SrLa2YMg2Mn2 (P4mm, no. 99) | ML-r2SCAN | absorptive part of the interband relative permittivity at 0.75 eV: 47.1
TiCrIn2W2N2 (P3m1) | ML-r2SCAN | absorptive part of the interband relative permittivity at 0.75 eV: 39.7
HfNbTi4 (F-43m) | ML-r2SCAN | absorptive part of the interband relative permittivity at 0.75 eV: 58
EuBe2P2 (P-3m1, no. 164) | ML-r2SCAN | absorptive part of the interband relative permittivity at 0.75 eV: 5.4
VTc2Ni (I4/mmm, no. 139) | ML-r2SCAN | absorptive part of the interband relative permittivity at 0.75 eV: 81
Al3In4Ge5W3 (C2/m) | ML-r2SCAN | absorptive part of the interband relative permittivity at 0.75 eV: 27.5
Sr2HfCu2Si4Ni3 (P-1) | ML-r2SCAN | absorptive part of the interband relative permittivity at 0.75 eV: 35.0
Ru2F3Br3 (Pm, no. 6) | ML-r2SCAN+rVV10 | absorptive part of the interband relative permittivity at 0.75 eV: 2.44